{"formula": "strontium niobium oxide SrNb4O11", "sg": "P6322, hexagonal", "xc": "ML-HSE06, on the structure from r2SCAN", "electronic contribution to the dielectric constant": 5.2}
{"formula": "Cs3MnF7", "sg": "P4/mbm", "xc": "ML-HSE", "electronic contribution to the dielectric constant": 2.4}
{"formula": "MgLaGaSe4", "sg": "I-4", "xc": "ML-r2SCAN and r2SCAN+rVV10", "electronic contribution to the dielectric constant": 6.7}
{"formula": "CaAg2GeSe3S", "sg": "P1, triclinic", "xc": "ML-HSE", "electronic contribution to the dielectric constant": 6.5}
{"formula": "Cs2Ba4Pa2TeO13", "sg": "P-1, triclinic", "xc": "ML-r²SCAN", "r2SCAN-calculated ε_inf": 3.8}
{"formula": "Zn3BN3", "sg": "R3c, rhombohedral", "xc": "ML-r²SCAN", "r2SCAN-calculated ε_inf": 5.5}
{"formula": "rubidium copper selenide Rb3CuSe2", "sg": "R-3c, rhombohedral", "xc": "ML-r²SCAN", "r2SCAN-calculated ε_inf": 3.3}
{"formula": "Ca4MgGe7S12", "sg": "P-1", "xc": "ML-r²SCAN", "r2SCAN-calculated ε_inf": 9}
{"formula": "SrCaCoO4", "sg": "P21/m", "xc": "ML-HSE", "electronic contribution to the dielectric constant": 3.6}
{"formula": "calcium titanium oxide Ca3TiO5", "sg": "P21/m, monoclinic", "xc": "ML-HSE", "electronic contribution to the dielectric constant": 3.4}
{"formula": "CoFeCrO4", "sg": "Imma", "xc": "ML-HSE", "electronic contribution to the dielectric constant": 5.1}
{"formula": "CsTl3Sn4S6", "sg": "P21", "xc": "ML-r2SCAN and r2SCAN+rVV10", "electronic contribution to the dielectric constant": 7.9}
{"formula": "Cr14H14CoGe2O8", "sg": "P-1, triclinic", "xc": "ML-HSE", "electronic contribution to the dielectric constant": 7.6}
{"formula": "KIn(SO4)2", "sg": "Cmcm, orthorhombic", "xc": "ML-r²SCAN", "electronic contribution to the dielectric constant": 2.5}
{"formula": "CdZnSi2P4", "sg": "Pc, monoclinic", "xc": "ML-r²SCAN", "electronic contribution to the dielectric constant": 10}
{"formula": "C24H20N2O10", "sg": "P1, triclinic", "xc": "ML-HSE", "electronic contribution to the dielectric constant": 2.9}
{"formula": "lithium yttrium copper selenide LiY2CuSe4", "sg": "P2/m, monoclinic", "xc": "ML-r2SCAN and PBEsol+U", "electronic contribution to the dielectric constant": 8.0}
{"formula": "Ba2Sr3Ti5O15", "sg": "Pm", "xc": "ML-r2SCANh", "electronic contribution to the dielectric constant": 5.0}
{"formula": "lithium bismuth oxide LiBiO2", "sg": "P4mm, tetragonal", "xc": "ML-HSE", "electronic contribution to the dielectric constant": 5.1}
{"formula": "Mn2Ag2Se2O11", "sg": "Cc", "xc": "ML-HSE", "electronic contribution to the dielectric constant": 4.2}
{"formula": "calcium dysprosium oxide CaDy2O4", "sg": "Fd-3m, cubic", "xc": "ML-HSE", "electronic contribution to the dielectric constant": 3.3}
{"formula": "TaVCu6Se4S4", "sg": "C2, monoclinic", "xc": "ML-HSE", "electronic contribution to the dielectric constant": 6.0}
{"formula": "calcium magnesium oxide Ca2MgO3", "sg": "P-3m1, trigonal", "xc": "ML-r²SCAN", "electronic contribution to the dielectric constant": 3.4}
{"formula": "rhodium gallium selenide RhGaSe3", "sg": "R-3c, rhombohedral", "xc": "ML-HSE", "electronic contribution to the dielectric constant": 11}
{"formula": "MgGa3GeN5", "sg": "Pmn21, orthorhombic", "xc": "ML-r²SCAN", "electronic contribution to the dielectric constant": 5.2}
{"formula": "Ca4GeTe2", "sg": "I-42d", "xc": "ML-r2SCAN and r2SCAN+rVV10", "electronic contribution to the dielectric constant": 9}
{"formula": "K2PdSi5S12", "sg": "P4/mbm, tetragonal", "xc": "ML-r²SCAN", "electronic contribution to the dielectric constant": 4.1}
{"formula": "PdPt4S5", "sg": "P42/m", "xc": "ML-r²SCAN", "r2SCAN-calculated ε_inf": 15}
{"formula": "Cu2S4O6·2H2O", "sg": "C2", "xc": "ML-HSE", "electronic contribution to the dielectric constant": 3.1}
{"formula": "potassium magnesium trifluoride (KMgF3)", "sg": "Pm-3m, cubic", "xc": "ML-r²SCAN", "electronic contribution to the dielectric constant": 2.0}
{"formula": "KCoAsO4", "sg": "P-1, triclinic", "xc": "ML-r2SCAN+U and HSE06", "electronic contribution to the dielectric constant": 2.7}
{"formula": "francium magnesium lead fluoride Fr4MgPbF8", "sg": "I4/mmm, tetragonal", "xc": "ML-r²SCAN", "electronic contribution to the dielectric constant": 2.6}